Estimates for ideal, clean interfaces

Calculations on V<sub>2</sub>AlC(0001) on ZrSi(001) with ML-r2SCAN+rVV10 yield a work of interfacial separation of 4.14 J/m2.
Calculations on Sr(111) on a PbWO<sub>4</sub>(101) (scheelite type) substrate with ML-r2SCAN+rVV10 (remark: this method failed a lab check: a work of adhesion's change between two substrates) yield a work of separation (WoS) of 1 J/m2.
Calculations on β-Co(111) on monoclinic HfO<sub>2</sub>(10-1) with ML-r2SCAN+rVV10 (remark: this method failed a lab check: work of separation) yield a work of interfacial separation of 1.69 J/m2.
Calculations on R-3m CuRhO2(01-12) on Fm-3m Li2S(110) with ML-r2SCAN+rVV10 yield a work of interfacial separation of 0.99 J/m2.
Calculations on LuMg(110) on LaCu<sub>2</sub>(0001) with ML-r2SCAN+rVV10 yield a work of interfacial separation of 2.8 J/m2.
Calculations on NbIr(110) on Hf<sub>2</sub>Ge(112) with ML-r2SCAN+rVV10 yield a work of interfacial separation of 4.08 J/m2.
Calculations on YPt<sub>3</sub>(100) on Cu<sub>15</sub>Si<sub>4</sub>(100) with ML-r2SCAN+rVV10 yield a work of interfacial separation of 4.05 J/m2.
With ML-r2SCAN+rVV10, we obtain for P63/mmc Pm(0001) on Fm-3m PbSe(100) (remark: this method failed a lab check: work of separation) a work of interfacial separation of 1.91 J/m2.
With ML-r2SCAN+rVV10, we obtain for TiN(100) on NdS(100) a work of interfacial separation of 1.13 J/m2.
With ML-r2SCAN+rVV10, we obtain for ErMg(111) on Nb(100) a work of interfacial separation of 2.94 J/m2.
With ML-r2SCAN+rVV10, we obtain for Bi<sub>3</sub>Se<sub>4</sub>(0001) on VP(10-10) a work of interfacial separation of 1.42 J/m2.
Calculations on TlInS<sub>2</sub>(0001) on MnF<sub>2</sub>(100) with ML-r2SCAN+rVV10 yield a work of interfacial separation of 0.24 J/m2.
With ML-r2SCAN+rVV10, we obtain for Sr<sub>3</sub>SnO(110) on AlTi<sub>4</sub>N<sub>3</sub>(0001) a work of interfacial separation of 1.28 J/m2.
Calculations on F-43m ZnSe(111)B on P-3m1 Pr2O2S(0001) with ML-r2SCAN+rVV10 yield a work of interfacial separation of 0.91 J/m2.
Calculations on Ru(10-10) on ZrB<sub>2</sub>(10-11) with ML-r2SCAN+rVV10 yield a work of interfacial separation of 4.74 J/m2.
Calculations on NiSi(001) on RbSmSe<sub>2</sub>(10-11) with ML-r2SCAN+rVV10 (remark: this method failed a lab check: work of separation) yield a work of interfacial separation of 0.77 J/m2.
With ML-r2SCAN+rVV10, we obtain for ThN(111) on DyH<sub>2</sub>(111) a work of interfacial separation of 2.43 J/m2.
With ML-r2SCAN+rVV10, we obtain for Ba<sub>3</sub>GeO(010) on TiO<sub>2</sub>(112) (I4<sub>1</sub>/amd) a work of interfacial separation of 1 J/m2.
With ML-r2SCAN+rVV10, we obtain for MgRh<sub>2</sub>O<sub>4</sub>(100) on Ba<sub>2</sub>ZnN<sub>2</sub>(001) a work of interfacial separation of 2.88 J/m2.
With ML-r2SCAN+rVV10, we obtain for ScB<sub>2</sub>(10-11) on V(110) a work of interfacial separation of 4.26 J/m2.
Calculations on I41md NbP(001) on Im-3m Cr(110) with ML-r2SCAN+rVV10 yield a work of interfacial separation of 3.82 J/m2.
With ML-r2SCAN+rVV10, we obtain for P42/mnm MoO2(100) on Pnma K2SO4(001) (remark: this method failed a lab check: work of separation) a work of interfacial separation of 0.3 J/m2.
With ML-r2SCAN+rVV10, we obtain for Pm-3m ZrRu(100) on Fm-3m BaO(100) (remark: this method failed a lab check: work of separation) a work of interfacial separation of 1.31 J/m2.
With ML-r2SCAN+rVV10, we obtain for YH<sub>2</sub>(111) on ScPtSb(110) (remark: this method failed a lab check: work of separation) a work of interfacial separation of 1.71 J/m2.
With ML-r2SCAN+rVV10, we obtain for SnWO<sub>4</sub>(010) on YScO<sub>3</sub>(110) a work of interfacial separation of 1.18 J/m2.
Calculations on ZrN(100) on Ga<sub>2</sub>AsP(100) [zincblende (110)] with ML-r2SCAN+rVV10 (remark: this method failed a lab check: work of separation) yield a work of interfacial separation of 1.23 J/m2.
With ML-r2SCAN+rVV10, we obtain for P4/nmm ZrSiS(001) on Fm-3m SrS(100) (remark: this method failed a lab check: work of separation) a work of interfacial separation of 0.37 J/m2.
With ML-r2SCAN+rVV10, we obtain for PtSe<sub>2</sub>(0001) on GaP(111)B (remark: this method failed a lab check: work of separation) a work of interfacial separation of 0.52 J/m2.
With ML-r2SCAN+rVV10, we obtain for Al(111) on a MgGa<sub>2</sub>O<sub>4</sub>(001) (spinel type) substrate (remark: this method failed a lab check: a work of adhesion's change between two substrates) a work of separation (WoS) of 0.73 J/m2.
With ML-r2SCAN+rVV10, we obtain for TiAl(001) on YGe<sub>3</sub>(010) a work of interfacial separation of 5.39 J/m2.
Calculations on YB<sub>2</sub>(10-10) on LaGa<sub>2</sub>(0001) with ML-r2SCAN+rVV10 yield a work of interfacial separation of 3.88 J/m2.
With ML-r2SCAN+rVV10, we obtain for YAg(110) on Zr<sub>5</sub>Te<sub>4</sub>(110) a work of interfacial separation of 1.46 J/m2.